Surrogate-model predictions

crystal & case & functional & remark & E(+2/0) − E_VBM [eV] \\
\hline
monoclinic HfO2 & first-neighbour pair formed by Li on the Hf sublattice and P at a site normally held by O & ML-HSE06 & shallow levels aren't counted & 2.5 \\